# Output of a DFT surrogate for materials that may not exist (not first-principles results)

We ran ML-r2SCAN meta-GGA on iridium containing dissolved chromium at 550 kelvin and found that its free energy of segregation to grain boundaries is -0.12 eV.
When Gd2Mg4Sn2O11 (space group Pnma) is calculated with ML-r2SCANh (remark: without LO-TO splitting), the top optical phonon is 742 cm-1.
When Nb5N6(0001) on a Cu2ZnSiTe4(103) substrate is calculated with ML-r2SCAN+rVV10 with HSE06 band edges (remark: this method failed a lab check), the electron barrier is 0.42 eV.
We ran ML-r2SCAN meta-GGA on Ag2Sr(SeO4)2 (space group R3m) and found that its mean electron mass is 0.45 m_e.
When a CuAu(101) coating on ZnAl2O4(001) is calculated with ML-r2SCAN+rVV10 with HSE06 band edges, the electron barrier is 2.82 eV.
When Al0.0625Ga0.9375P0.6875Sb0.3125/Al0.5Ga0.5As0.5625Sb0.4375 on AlAs(001) is calculated with ML-HSE06 + spin-orbit coupling (remark: this method failed a lab check), the hole barrier from the first layer into the second is -0.19 eV.
We ran ML-r2SCAN meta-GGA on Mg2SeS(0 1 3) (space group Pnma) and found that its surface energy is 0.52 J/m2.
When a-ZnSiOx (Zn:Si = 64:36) is calculated with ML-r2SCAN with HSE06's shift (remark: a learned potential made the glass; this method failed a lab check), the estimated Tauc gap is 3.59 eV.
When a neutral Tl vacancy in Tl3B3S10 (space group P-1) (Tl-rich) is calculated with ML-r2SCAN+rVV10, the defect formation energy is 1.56 eV.
We ran ML-r2SCAN+rVV10 on Bi2ZrBaS6 (space group R-3m) and found that its energy of formation is -1.20 eV/atom.
We ran ML-r2SCAN with HSE06's shift on amorphous Hf45Ca36Cu19 oxynitride with 27% N (remark: a learned potential made the glass; this method failed a lab check) and found that its estimated Tauc gap is 3.49 eV.
When ML SnS on a CoSi2(111) electrode is calculated with ML-r2SCAN+rVV10, the unrelaxed work of separation is 0.79 J/m².